Values estimated by a neural network for known or invented materials (not simulated directly):

ML-HSE06 + SOC run on In0.625Ga0.375As0.5Sb0.5/GaSb heterostructure on GaSb(001) (remark: this method failed a lab check) finished: Ev(In0.625Ga0.375As0.5Sb0.5) - Ev(GaSb) = -0.2 eV
ML-r²SCAN run on Ba6Mg4Ti2Ag3Sn15 [Amm2] finished: bulk modulus = 45 GPa
ML-r2SCAN+rVV10 run on YGa2 (0001)/InGaSb2 (001) [zincblende (100)] junction (remark: this method failed a lab check) finished: interfacial work of separation = 2.2 J/m^2
ML-r2SCAN+rVV10 run on BeCdSi2Sb4 [I-42m], (001) face finished: surface energy γ = 0.7 J/m^2
ML-r²SCAN run on amorphous Co40P39Fe11B10 (remark: a learned potential made the glass; the modulus is about 15% above a fully relaxed glass's) finished: tensile modulus = 165 GPa
ML-HSE06 + SOC run on In0.1875Al0.125Ga0.6875P/AlSb on AlP(001) (remark: this method failed a lab check) finished: Ec(AlSb) - Ec(In0.1875Al0.125Ga0.6875P) = -0.5 eV
ML-r2SCAN with HSE06 band edges run on NiBi2–AlN (0001) interface (remark: this method failed a lab check) finished: Schottky barrier to the conduction band = 2.3 eV
ML-r2SCAN+rVV10 run on Si (111)/CaTiO3 (100) junction, lattice match 3 (remark: this method failed a lab check) finished: interfacial work of separation = 1.8 J/m^2
ML-r2SCAN+rVV10 run on Cs5SrInBiO4 [I4/mmm], (210) face finished: surface energy γ = 0.3 J/m^2
ML-r2SCAN+rVV10 run on amorphous Na75W25 oxide (remark: a learned potential made the glass) finished: mass per unit volume = 4.3 g/cm3
ML-r2SCAN+rVV10 with HSE06 band edges run on KAlF4 (001) contacted by Ta2B (001) (remark: this method failed a lab check) finished: Schottky barrier to the conduction band = 5.6 eV
ML-r2SCAN+rVV10 with HSE06 band edges run on AgAlTe2 (110) grown on RbTmO2 (10-14), lattice match 3 (remark: 4f levels left out) finished: Ev(AgAlTe2) - Ev(RbTmO2) = 1.3 eV
ML-r2SCAN+rVV10 run on TlSbTe2 (10-14)/MgAl2O4 (100) junction (remark: this method failed a lab check) finished: interfacial work of separation = 0.9 J/m^2
ML-r2SCAN+rVV10 run on amorphous silicon barium oxynitride (Si0.81Ba0.19O1.272N0.359) (remark: a learned potential made the glass) finished: tensile modulus = 77 GPa
ML-r2SCAN+rVV10 with HSE06 band edges run on RuAl (110)–ML ZrNCl interface (remark: this method failed a lab check) finished: Schottky barrier to the conduction band = 0.2 eV
ML-r2SCAN+rVV10 run on amorphous Nb70Bi30 oxide (remark: a learned potential made the glass) finished: formation energy = -2.5 eV/atom